Estimated by a model fitted to DFT

Formula, Functional, Work of separation [J/m²]
film of YB2 (10-11) on MgAu (110), estimated r2SCAN+rVV10, 2.1
film of polar orthorhombic ZrO2 (100) on Bi12GeO20 (100), estimated r2SCAN+rVV10, 1.56